Machine-learning estimates, not calculations

estimated r²SCAN+rVV10 run on cubic Na2Se (111) covered by tetragonal SnO2 (101) finished: W_sep = 0.7 J/m^2
estimated r²SCAN+rVV10 run on D022 NbGa3 (001) covered by fluorite-type PtIn2 (110) finished: W_sep = 2.2 J/m^2
estimated r²SCAN+rVV10 run on tetragonal MoO2 (001) covered by CsCl-type NdZn (110) finished: W_sep = 2.6 J/m^2
estimated r²SCAN+rVV10 run on bcc Li (110) covered by monoclinic Nb2Se3 (10-1) finished: W_sep = 1.7 J/m^2
estimated r²SCAN+rVV10 run on orthorhombic LaYO3 (100) covered by cubic CaO (100) finished: W_sep = 1.2 J/m^2
estimated r²SCAN+rVV10 run on Fm-3m NdTe(100) on Pm-3m YMg(110) finished: W_sep = 1.2 J/m^2
estimated r²SCAN+rVV10 run on tetragonal CuGaSe2 (110) covered by tetragonal Ti5Se4 (100) (remark: this method failed a lab check: work of separation) finished: W_sep = 0.4 J/m^2
estimated r²SCAN+rVV10 run on tetragonal Ca2ZnN2 (001) covered by fcc Au (111) (remark: this method failed a lab check: work of separation) finished: W_sep = 1.1 J/m^2
estimated r²SCAN+rVV10 run on cubic Li3Sb (111) covered by hexagonal ZrNi3 (0001) (remark: this method failed a lab check: work of separation) finished: W_sep = 1.6 J/m^2
estimated r²SCAN+rVV10 run on Pnma NiGe(011) on R-3m SrUO4(01-12) (remark: this method failed a lab check: work of separation) finished: W_sep = 1.2 J/m^2
estimated r²SCAN+rVV10 run on body-centered tetragonal In (101) covered by cubic LaPd3 (110) finished: W_sep = 2.8 J/m^2
estimated r²SCAN+rVV10 run on stannite Ag2ZnSnS4 (001) covered by zinc-blende BeTe (100) finished: W_sep = 1.6 J/m^2
estimated r²SCAN+rVV10 run on tetragonal Pb2ZrTiO6 (100) [perovskite (110)] covered by tetragonal CuAlS2 (101) finished: W_sep = 1.1 J/m^2
estimated r²SCAN+rVV10 run on Mg (0001)/Li3PO4 (010) (lithiophosphate structure) (remark: this method failed a lab check: a work of adhesion's change between two substrates) finished: W_sep = 0.4 J/m^2
estimated r²SCAN+rVV10 run on Ca (001)/LiYF4 (101) (scheelite structure) (remark: this method failed a lab check: a work of adhesion's change between two substrates) finished: W_sep = 0.6 J/m^2
estimated r²SCAN+rVV10 run on tetragonal PtS (112) covered by tetragonal MnPd (001) (remark: this method failed a lab check: work of separation) finished: W_sep = 2.8 J/m^2